| Compound | Space group | Theory | Remark | Predicted smallest direct gap [eV] |
|---|---|---|---|---|
| Pb2(BF4)F3 | P2/m | ML-hybrid DFT (HSE06) | - | 6.51 |
| Gd2Mo2O7 | I4_1/a | ML-hybrid DFT (HSE06) | - | 1.25 |
| KTlBr2F | I4/mmm | ML-r2SCAN+rVV10 | - | 1.67 |
| Li2SnSe3 | C2/c | ML-r2SCANh | - | 1.79 |
| BaZnGeO4 | P63 | ML-r2SCAN+rVV10 | - | 3.62 |
| SrTh2S5 | P2_1/c | ML-r2SCAN+rVV10 | - | 2.07 |
| K2CoAgH6 | P-3m1 | ML-hybrid DFT (HSE06) | - | 3.63 |
| CrO2Cl2 | P2_1 | ML-hybrid DFT (HSE06) | - | 3.38 |
| La4H10Cl4O2W | Cc | ML-r2SCAN+rVV10 | - | 2.39 |
| K4VP2S9 | Pna2_1 | ML-hybrid DFT (HSE06) | - | 2.49 |
| Cs2NaHoF6 | I4/m | ML-DFT (r2SCAN) | 4f levels left out | 7.85 |
| CsKSiS3 | C2/m | ML-r2SCAN+rVV10 | - | 3.32 |
| Ni2V2O7 | P-1 | ML-hybrid DFT (HSE06) | - | 3.48 |
| RaSb2O6 | P-31m | ML-DFT (r2SCAN) | - | 3.81 |
| Cd2Cu2Si2Se2S5 | P1 | ML-GW (G₀W₀@r2SCAN) | - | 2.22 |
| C12H10W4O3 | P-1 | ML-r2SCAN+rVV10 | - | 1.52 |
| Ca3SO3 | R-3 | ML-DFT (r2SCAN) | - | 3.12 |
| Ba2SnTe2Se2 | P21/m | ML-hybrid DFT (HSE06) | - | 1.50 |
| Rb8Li5Cu3Te8 | P-6m2 | ML-HSE06+D3 | - | 2.06 |
| C16H28Cl2F6Tl2Si | P-1 | ML-r2SCAN+rVV10 | - | 4.54 |
| ScGe2NbO8 | I-4m2 | ML-hybrid DFT (HSE06) | - | 4.81 |
| KMgPS4 | P2/m | ML-hybrid DFT (HSE06) | - | 3.57 |
| Co3FeO4 | Pm-3m | ML-DFT (r2SCAN) | - | 0.62 |
| Ag2CdSiS4 | I-42m | ML-r2SCAN+rVV10 | - | 1.57 |